Machine-learning estimates

With ML-r2SCAN+rVV10, we obtain for the (01$\bar{1}$3) face of SrAg$_{6}$Ge$_{2}$ (strontium silver germanide) [P$\bar{3}$m1, trigonal] a surface energy of 1.03 J/m2.